# Predictions of a model fitted to DFT

| Crystal | Symmetry | Theory | Result |
|---|---|---|---|
| P₂Te₂S | C2/m, no. 12 | ML-r2SCAN+rVV10 | bulk modulus under hydrostatic loading 21 GPa |
| VCr4Pd3 | P4/m | ML-r2SCAN | interband contribution to ε_2 at 1.25 eV 32.3 |